Estimated by a model fitted to DFT

Compound  Functional  Separation work [J/m^2]
Pm$\bar{3}$m BaZrO$_3$(110)/Pn$\bar{3}$m Cu$_2$O(110)  estimated r²SCAN+rVV10  1.65
Fm-3m ZrB12(110) on Fm-3m Co2MnSn(110)  estimated r²SCAN+rVV10  3.73